# Estimates from a network trained on simulations for real and hypothetical materials (not simulated directly)

Within ML-r2SCAN+rVV10 and r2SCAN, Mg4ZnSe5 in P3m1 is found to have a mean longitudinal polar phonon of 38.5 meV. Rb2MgCl4 in P3112, no. 151 was studied in ML-r²SCAN, where its mean longitudinal polar phonon equals 20.4 meV. Hg3Te2S in P-6m2, no. 187 was studied in ML-r2SCAN+rVV10 and r2SCAN, where its mean longitudinal polar phonon equals 13.6 meV. TiHf2O6 in C2/c was studied in ML-r²SCAN, where its mean longitudinal polar phonon equals 78.6 meV. Within ML-r2SCAN+rVV10 and r2SCAN, N2O4 in P-1 is found to have a mean longitudinal polar phonon of 53.6 meV. Within ML-r²SCAN, CsZn2InS4 in I-42m, no. 121 is found to have a mean longitudinal polar phonon of 30.6 meV. Within ML-r2SCAN+rVV10 and r2SCAN, H15C9O in P-1 is found to have a mean longitudinal polar phonon of 56.0 meV. Cu3VTe3S in R3m, no. 160 was studied in ML-r²SCAN, where its mean longitudinal polar phonon equals 20.7 meV. Sr3PN in Pnma was studied in ML-r²SCAN, where its mean longitudinal polar phonon equals 37.4 meV. Within ML-r2SCAN+rVV10 and r2SCAN, BaLaCuO2Se in Cmcm, no. 63 is found to have a mean longitudinal polar phonon of 35.0 meV. LuNbS3O in Pca21 was studied in ML-r²SCAN, where its mean longitudinal polar phonon equals 38.8 meV. RbHfSeN4H in P-1, no. 2 was studied in ML-r²SCAN, where its mean longitudinal polar phonon equals 38.7 meV. Within ML-r²SCAN, GaNbO4 in Pnc2, no. 30 is found to have a mean longitudinal polar phonon of 77.8 meV. Within ML-r2SCAN+rVV10 and r2SCAN, Mg3Mn2Zn3Se8 in P21/m, no. 11 is found to have a mean longitudinal polar phonon of 32.0 meV. Within ML-r2SCAN+rVV10 and r2SCAN, TbAgGe2Te3O2 in C2/m is found to have a mean longitudinal polar phonon of 23.8 meV. GaVO4 in Cmmm, no. 65 was studied in ML-r²SCAN, where its mean longitudinal polar phonon equals 70.5 meV.